Neural-network predictions for known or invented materials (not first-principles results)

At the ML-r²SCAN+rVV10 shifted to the HSE06 gap level, CaMgS2 in P2_1 shows a real part of the refractive index for E ∥ c at 589 nm of 2.17.
According to ML-r²SCAN+U, K6Mn2O7 in P21/c has an energy of the lowest non-ferromagnetic order relative to the ferromagnetic state of -1 meV per magnetic atom.
At the ML-r²SCAN+rVV10 level, YRuAs2 in P4/nmm shows a ρ_0 × λ of 15.9 ×10⁻¹⁶ Ω m².
According to ML-r²SCAN+rVV10 shifted to the HSE06 gap, TmBiTe3 in R3m has an optical birefringence (λ → ∞) of 0.152.